Approximate values from a learned model for materials that may not exist (not first-principles results).

Compound; Space group; Case; Functional; Remark; Result
SrHfSn3; Cmcm; (131) surface; ML-DFT-PBEsol; -; electron work function 3.93 eV
MgBe4N4; R-3m; S on N's site, in the growth that favours it most; ML-r2SCAN with HSE06 band edges; further charges may be stable; defect formation energy with EF halfway between the VBM and CBM 3.23 eV
a-La0.63Ga0.21Ti0.16O1.58; -; -; an ML model of a learned potential; -; mass per unit volume 5.51 g/cm3
KBeP; P63/mmc; -; ML-DFT-r2SCAN; without LO-TO splitting; highest phonon wavenumber at q = 0 (without LO–TO splitting) 645 cm⁻¹
amorphous Mg62Ni20Ge18 oxide; -; -; ML-DFT-r2SCAN; a learned potential made the glass; static relative permittivity 10.4
amorphous In61Al23Ba10Ti6 oxide; -; -; ML-r2SCAN+rVV10; a learned potential made the glass; E-modulus 98 GPa
NaV2Te3; P21/m; (001) surface; ML-r2SCAN+rVV10; -; specific surface energy 0.43 J m⁻²
Ni2Ge on AlN(000-1); -; -; ML-DFT-r2SCAN; -; interface energy E_int 2.18 J m⁻²
LaAl0.75Y0.25O3/KNbO3 on Ba0.5Pb0.5HfO3(001); -; -; an ML model of a dielectric-dependent hybrid+SOC; this method failed a lab check; band offset CBM(KNbO3) − CBM(LaAl0.75Y0.25O3) -3.05 eV
Al2Ge2O7; C2/c; -; ML-DFT-r2SCAN; -; G-modulus 68 GPa
Ca4SiO2; Pnma; (010) surface; ML-DFT-r2SCAN; -; specific surface energy 0.85 J m⁻²
Tutton salt Rb2Mg(SO4)2·6H2O; -; -; ML-DFT-r2SCAN; -; predicted bandgap energy 5.93 eV